Surrogate-model predictions

Within ML-estimated r2SCAN+rVV10, a Ru (10-10) [P63/mmc]/PrBr3 (10-11) [P63/m] stack (remark: this method failed a lab check: work of separation) is found to have a work of separation of 0.94 J/m².
Within ML-estimated r2SCAN+rVV10, a NbC (100) [Fm-3m]/PbSe (100) [Fm-3m] stack (remark: this method failed a lab check: work of separation) is found to have a work of separation of 0.91 J/m².
Within ML-estimated r2SCAN+rVV10, a Bi2O2Te (103) [I4/mmm]/LaOF (100) [P4/nmm] stack is found to have a work of separation of 0.7 J/m².
a NbTe4 (110) [P4/mcc]/ZnF2 (100) [P42/mnm] stack was studied in ML-estimated r2SCAN+rVV10 (remark: this method failed a lab check: work of separation), where its work of separation equals 0.29 J/m².